Machine-learning estimates, not calculations

P6₃/mmc Nb₂AlC(0001)/Fd-3m LaRu₂(111) junction; estimated r2SCAN+rVV10; work of separation: 3.2 J m-2
I4/mmm ZrAl₃(001)/Cmcm CrB(111) junction; estimated r2SCAN+rVV10; work of separation: 3.6 J m-2